# Values estimated by a neural network for known or invented materials

## cubic CdS(110) deposited on hexagonal ZnS(101̄0) [4H polytype]
ML-r2SCAN+rVV10 with HSE06 band edges results
valence band offset of CdS with respect to ZnS: 0.0 eV

## TmOI(001) deposited on PtAs₂(100)
ML-r2SCAN+rVV10 with HSE06 band edges results
remark: 4f levels left out
valence band offset of TmOI with respect to PtAs₂: -1.4 eV

## NaErS₂(0001) deposited on Rb₂PtCl₆(111)
ML-r2SCAN+rVV10 with HSE06 band edges results
remark: 4f levels left out
valence band offset of NaErS₂ with respect to Rb₂PtCl₆: 2.1 eV

## CaO(100) deposited on Si(111)
ML-r2SCAN+rVV10 with HSE06 band edges results
valence band offset of CaO with respect to Si: -3.2 eV

## hexagonal CdS(101̄0) deposited on CaSO₄(001), fit 3
ML-r2SCAN+rVV10 with HSE06 band edges results
valence band offset of CdS with respect to CaSO₄: 2.2 eV

## P63/mmc K3P(0001) on C2/c YNbO4(010)
ML-r2SCAN+rVV10 with HSE06 band edges results
valence band offset of K₃P with respect to YNbO₄: 4.5 eV

## CaSO₄(100) deposited on cubic C(110), fit 3
ML-r2SCAN+rVV10 with HSE06 band edges results
valence band offset of CaSO₄ with respect to C: -2.0 eV

## I4/mmm CaO2(001) on P42/mnm MgSb2O6(100)
ML-r2SCAN+rVV10 with HSE06 band edges results
valence band offset of CaO₂ with respect to MgSb₂O₆: 2.5 eV

## KMgF₃(100) deposited on Ca₃SnO(110), fit 3
ML-r2SCAN+rVV10 with HSE06 band edges results
valence band offset of KMgF₃ with respect to Ca₃SnO: -7.2 eV

## BaSrTi₂O₆(110) [perovskite (100)] deposited on In₄Te₃(010)
ML-r2SCAN+rVV10 with HSE06 band edges results
valence band offset of BaSrTi₂O₆ with respect to In₄Te₃: -3.1 eV

## NaCl(100) deposited on Ba₃SiO₅(001)
ML-r2SCAN+rVV10 with HSE06 band edges results
valence band offset of NaCl with respect to Ba₃SiO₅: -3.2 eV

## Fd-3m Si(100) on R-3c Al2O3(01-12), fit 2
ML-r2SCAN+rVV10 with HSE06 band edges results
valence band offset of Si with respect to Al₂O₃: 4.7 eV

## LiF(100) deposited on PdSe₂(001)
ML-r2SCAN+rVV10 with HSE06 band edges results
valence band offset of LiF with respect to PdSe₂: -4.5 eV

## RbCaF₃(100) deposited on c-BN(110)
ML-r2SCAN+rVV10 with HSE06 band edges results
valence band offset of RbCaF₃ with respect to BN: -3.1 eV

## Li₃As(0001) deposited on CdCN₂(112̄0)
ML-r2SCAN+rVV10 with HSE06 band edges results
valence band offset of Li₃As with respect to CdCN₂: 1.7 eV

## RbI(100) deposited on MgSc₂S₄(110)
ML-r2SCAN+rVV10 with HSE06 band edges results
valence band offset of RbI with respect to MgSc₂S₄: 0.0 eV